compound  method  n-SBH [eV]
TiN(001) on a rock salt-structured BaO(001) substrate  ML-r2SCAN+rVV10 with HSE06 band edges  0.32